a-Co83Zn17 by ML-r²SCAN (remark: a learned potential made the glass) -> volumetric mass density 8.7 g/cm³
Na2PbW2S6 in Iba2 by ML-r2SCAN and r2SCAN+rVV10 -> optical permittivity ε_opt 8
monolayer SnSe2 on Al(100) by ML-r2SCAN+rVV10 with HSE06 band edges (remark: this method failed a lab check) -> barrier height ΦBn 0.3 eV
Co6BaSe8 in R-3 by ML-HSE06 -> estimated energy gap 0.0 eV
scandium oxysulphide in P-3m1, missing S atom (VS), in the growth environment that most promotes this defect by ML-r2SCAN with HSE06 band edges (remark: further charges may be stable) -> energy of defect formation with the Fermi level at the gap centre 0.2 eV
NbAl2Mg4Li5S12 in Cc by ML-GW (G0W0 from r2SCAN) -> estimated energy gap 3.4 eV
Sn2AuMgSr in I-4m2 by ML-HSE06 -> estimated energy gap 0.0 eV
Mg6SbAsN2 in Pm-3m by ML-r²SCAN -> static relative permittivity 26